These calculated values have been blurred a little, so none is exact

Calculations on vacancy-assisted diffusion of substitutional Hf on Y sites in rhombohedral YOF (q = -2) with approximate r2SCAN meta-GGA yield a migration barrier (within the (0 0 1) plane) of 3.2 eV.
With approximate HSE06 hybrid DFT, we obtain for a Te–Te defect pair (Te_{Si}–Te_{Si}) in diamond cubic Si a binding energy (positive if they attract) (between neutral defects) of 1.06 eV.
With approximate HSE06 hybrid DFT, we obtain for an O–Ge defect pair (O_{i}–Ge_{Al}) in alpha-Al2O3 [R-3c, no. 167] a transition level above valence band (+2/+1) of 1.53 eV.
With approximate HSE06 hybrid DFT, we obtain for the As–vacancy pair (V_{C}–As_{C}) in C [Fd-3m, no. 227] a binding energy (positive if they attract) (As_C(+1) + v_C(0) → As_C–v_C(+1)) of 4.97 eV.